At the ML-r2SCAN with HSE06's shift level, amorphous antimony-selenium-sulfur (40 at.% Sb, 22 at.% Se and 38 at.% S) (remark: a learned potential made the glass; this method failed a lab check) shows a predicted Tauc gap of 1.62 eV.
According to ML-r2SCAN+rVV10, monoclinic Cd₂BeTe₃ (space group P2₁/c) has a formation energy per atom of -0.43 eV per atom.